{"compound": "Sr4Ti4Ga2Ge4O23", "space_group": "P21/c", "method": "ML-r2SCAN", "hole effective mass [mₑ]": 10}